Estimated by a model fitted to DFT

We ran ML-r2SCAN+rVV10 on BaSiO3(001) [P212121] on top of SnS2(0001) [P-3m1] and found that its ideal work of separation is 0.29 J/m2.
We ran ML-r2SCAN+rVV10 on RbF(100) [Fm-3m] on top of CuInTe2(001) [I-42d] and found that its ideal work of separation is 0.2 J/m2.
When CdS(11-20) [P63mc] on top of SiO2(001) [I-42d] is calculated with ML-r2SCAN+rVV10, the ideal work of separation is 1.48 J/m2.
When the CeO2(110) (fluorite structure)/Ba(110) interface is calculated with ML-r2SCAN+rVV10 (remark: this method failed a lab check: a work of adhesion's change between two substrates), the ideal work of separation is 1.91 J/m2.
When BP(100) [F-43m] on top of Ca4P2O(001) [I4/mmm] is calculated with ML-r2SCAN+rVV10, the ideal work of separation is 2.66 J/m2.
We ran ML-r2SCAN+rVV10 on HfN(100) [Fm-3m] on top of HgIn(01-12) [R-3m] and found that its ideal work of separation is 1.53 J/m2.
When TiSi(110) [Pnma] on top of PtSi(100) [Pnma] is calculated with ML-r2SCAN+rVV10, the ideal work of separation is 2.64 J/m2.
We ran ML-r2SCAN+rVV10 on Ca4As2O(001) [I4/mmm] on top of Ag2GeO3(001) [P212121] and found that its ideal work of separation is 2.07 J/m2.
We ran ML-r2SCAN+rVV10 on WB(112) [I41/amd] on top of V3B4(001) [Immm] and found that its ideal work of separation is 5.49 J/m2.
We ran ML-r2SCAN+rVV10 on As2Se3(010) [P21/c] on top of CuI(110) [F-43m] and found that its ideal work of separation is 0.33 J/m2.
We ran ML-r2SCAN+rVV10 on ScSb(100) [Fm-3m] on top of NiMnSb(111) [F-43m] and found that its ideal work of separation is 1.83 J/m2.
When NdCd(100) [Pm-3m] on top of Sr3Ti2O7(001) [I4/mmm] is calculated with ML-r2SCAN+rVV10 (remark: this method failed a lab check: work of separation), the ideal work of separation is 1.97 J/m2.
When Sn2S3(001) [Pnma] on top of RbLaS2(0001) [R-3m] is calculated with ML-r2SCAN+rVV10, the ideal work of separation is 0.25 J/m2.
We ran ML-r2SCAN+rVV10 on Ti(0001) [P63/mmc] on top of Ta2Si(112) [I4/mcm] and found that its ideal work of separation is 4.83 J/m2.
We ran ML-r2SCAN+rVV10 on HfGe2(010) [Cmcm] on top of YGe(111) [Cmcm] and found that its ideal work of separation is 2.06 J/m2.
When PtSe2(0001) [P-3m1] on top of Os(10-10) [P63/mmc] is calculated with ML-r2SCAN+rVV10, the ideal work of separation is 1.72 J/m2.